Surrogate-model predictions for possibly hypothetical materials (not first-principles results)

[ML-DFT-r2SCAN] Pr3RhTe4 (I-42d, No. 122): shear modulus G = 27.0 GPa
[ML-DFT-r2SCAN] Sc2NiB6 (Pbam, No. 55): shear modulus G = 180 GPa
[ML-DFT-r2SCAN] Cr3Te2WO18 (Pmmn, No. 59): shear modulus G = 29.8 GPa
[ML-DFT-r2SCAN] Ba2Ge2In (Fdd2, No. 43): shear modulus G = 19.8 GPa
[ML-DFT-r2SCAN] KCrUO6 (P21/c): shear modulus G = 20.5 GPa
[ML-r2SCAN+U] MgPdO2 (Pmmm, No. 47): shear modulus G = 62 GPa
[ML-DFT-r2SCAN] Ba6ReSn3SbO14 (I4/m, No. 87): shear modulus G = 51 GPa
[ML-DFT-r2SCAN] SrLa2Ni3Pt3 (P2, No. 3): shear modulus G = 33.6 GPa
[ML-DFT-r2SCAN] Hf6RhPd (Pm-3, No. 200): shear modulus G = 38.9 GPa
[ML-DFT-r2SCAN] La3B8IrRh2 (Pmma): shear modulus G = 113 GPa
[ML-DFT-r2SCAN] Ba2Pd3ZnIn4 (P-4m2): shear modulus G = 12.6 GPa
[ML-DFT-r2SCAN] AlVZnIr (I4/mmm, No. 139): shear modulus G = 82 GPa
[ML-DFT-PBEsol] ZrHf2Ti6N11 (C2/m): shear modulus G = 158 GPa
[ML-DFT-r2SCAN] SnZr2Si (Cmcm, No. 63): shear modulus G = 60 GPa
[ML-DFT-r2SCAN] AgAlSi2As4 (I-4, No. 82): shear modulus G = 39.9 GPa
[ML-DFT-r2SCAN] Hf2TiPt3Zn3 (Cmcm, No. 63): shear modulus G = 56 GPa
[ML-r2SCAN+U] Sr3CrIr2O9 (C2, No. 5): shear modulus G = 77 GPa
[ML-DFT-r2SCAN] ScMgSe (Cmcm, No. 63): shear modulus G = 33.0 GPa
[ML-DFT-r2SCAN] InRhO3 (P-1): shear modulus G = 73 GPa
[ML-r2SCAN+rVV10] Sr2MnAlSe5 (Cmc21): shear modulus G = 19.5 GPa
[ML-DFT-r2SCAN] Mo2GaSb3 (P-4m2, No. 115): shear modulus G = 90 GPa
[ML-r2SCAN+rVV10] BaYAuS3 (P21/m): shear modulus G = 26.8 GPa
[ML-r2SCAN+U+rVV10] LiTi2Cl9 (P63/m, No. 176): shear modulus G = 9.7 GPa
[ML-DFT-r2SCAN] SmYTe (P4/nmm, No. 129): shear modulus G = 34.1 GPa
[ML-DFT-r2SCAN] Y3AgPt3 (C2/m, No. 12): shear modulus G = 30.1 GPa
[ML-r2SCAN+U] K3BO2 (C2/c, No. 15): shear modulus G = 6.5 GPa
[ML-DFT-r2SCAN] KCd2Zn2P3 (R-3m, No. 166): shear modulus G = 31.1 GPa
[ML-r2SCAN+rVV10] Ni8Pt (Cmcm, No. 63): shear modulus G = 102 GPa
[ML-DFT-r2SCAN] Ca2Mn3Fe9GeIr6 (Cm): shear modulus G = 59 GPa
[ML-r2SCAN+rVV10] Ta2Te2Se (P21/m, No. 11): shear modulus G = 39.8 GPa
[ML-r2SCAN+rVV10] RbAgMoS4 (C2/c): shear modulus G = 8.5 GPa
[ML-r2SCAN+rVV10] Ti2Mn2TeSe6S (F-43m, No. 216): shear modulus G = 16.4 GPa